Please note that all values here are machine-learned estimates of the indicated method's results, not actual calculations or measurements. Some random noise has been added.

The estimated r²SCAN+rVV10 value of the relaxed work of separation (cost per unit area of detaching the film, with the impurity on the more favourable face) for the interface between Ir(001) and bixbyite-type Y₂O₃(110) containing 5.1e14 F atoms per square centimetre (remark: this method failed a lab check: a work of adhesion's change between two substrates) is 2.2 J m⁻².
The estimated HSE06 hybrid DFT result for the binding energy (positive if they attract) (between neutral defects) of a substitutional Ag atom adjacent to a Nb interstitial defect in α-germanium is about 2.0 eV.
The estimated HSE06 hybrid DFT data give the complex binding energy for neutral defects (energy released on pairing) for Ge on Si's site next to W on Si's site in diamond cubic Si (Fd-3m) as 0.4 eV.
The table lists the estimated r²SCAN+rVV10 work of adhesion (energy per area to part the interface into relaxed surfaces, leaving the impurity where the energy is lower) for the Ir(111)/wurtzite-type GaN(101̄0) stack with H at a coverage of 0.12 ML between the layers (remark: this method failed its lab check) as 1.9 J m⁻².
When the indium-vacancy pair (In_Al–V_Al) in rhombohedral lanthanum aluminum oxide is treated with estimated HSE06 hybrid DFT, the Eb for neutral pair from neutral constituents (positive means attraction) is 0.0 eV.
Using estimated HSE06 hybrid DFT, we find that the E_b for neutral defects (> 0 is attractive) for Sn on Si's site next to interstitial Li in α-quartz SiO2 (P3221) is 0.9 eV.
The estimated r2SCAN meta-GGA prediction for the dopant segregation energy (positive if the dopant prefers the semiconductor interior to every interface site) of SrGe on Si(110) with an extra Sc atom between lattice sites at the interface (remark: an idealized interface) is about -1.5 eV.
Applied to selenium replacing silicon paired with strontium replacing silicon in zinc blende Si0.5Ge0.5 (F-43m, an ordered alloy), estimated HSE06 hybrid DFT gives the binding energy of the complex (positive means attraction) for neutral defects as about 1.79 eV.
The estimated r²SCAN+rVV10 impurity-modified work of separation for the Cu(111)/aluminium diboride-type MgB₂(101̄1) stack with B at an areal density of 3.0 nm^-2 between the layers (remark: this method has passed no lab check, and failed one on pairs that react) is 2.8 J m⁻².
The predicted interface segregation energy for the Cr/Si(111) heterointerface hosting one B atom in place of a host Si atom (remark: an idealized interface), using estimated r2SCAN meta-GGA, is -0.26 eV.
